* Bi(0001) in contact with Hf-terminated SrHfO3(010) (orthorhombic perovskite type): ML-r²SCAN+rVV10 with HSE06 band edges n-SBH 3.12 eV
* Hf(0001) in contact with LaOCl(001) (matlockite type): ML-r²SCAN+rVV10 with HSE06 band edges n-SBH 1.16 eV
* Pb(111) on BaF2(111) (fluorite structure): ML-r²SCAN+rVV10 with HSE06 band edges n-SBH 3.37 eV
* Pb(001) in contact with SrHfO3(001) (orthorhombic perovskite type): ML-r²SCAN+rVV10 with HSE06 band edges n-SBH 2.09 eV
* CuZn(110) in contact with PbF2(111) (fluorite type): ML-r²SCAN+rVV10 with HSE06 band edges n-SBH 2.26 eV
* Cu3Au(111) on KCl(001) (rock salt structure): ML-r²SCAN+rVV10 with HSE06 band edges n-SBH 3.10 eV
* Al3Sc(111) in contact with BeO(10−10) (wurtzite type): ML-r²SCAN+rVV10 with HSE06 band edges n-SBH 4.77 eV
* Sb(0001) in contact with TeO2(101) (paratellurite type): ML-r²SCAN+rVV10 with HSE06 band edges n-SBH 1.66 eV
* Ca(001) on Zr-ended SrZrO3(010) (orthorhombic perovskite structure): ML-r²SCAN+rVV10 with HSE06 band edges n-SBH 0.33 eV
* La(111) on SrHfO3(001) (orthorhombic perovskite structure): ML-r²SCAN+rVV10 with HSE06 band edges n-SBH 0.96 eV
* CuZn(110) in contact with MgTiO3(10−14) (ilmenite type): ML-r²SCAN+rVV10 with HSE06 band edges n-SBH 1.14 eV
* Na(110) in contact with Ga2O3(11−20) (corundum structure): ML-r²SCAN+rVV10 with HSE06 band edges n-SBH 0.12 eV
* Pb(111) in contact with MgAl2O4(001) (spinel type): ML-r²SCAN+rVV10 with HSE06 band edges n-SBH 3.11 eV
* Ir(111) in contact with LaGaO3(120) (orthorhombic perovskite type): ML-r²SCAN+rVV10 with HSE06 band edges n-SBH 2.86 eV
* Na(110) in contact with Al2SiO5(101) (andalusite type): ML-r²SCAN+rVV10 with HSE06 band edges n-SBH 1.64 eV
* Cu(001) in contact with MgO(110) (rock salt type): ML-r²SCAN+rVV10 with HSE06 band edges n-SBH 3.09 eV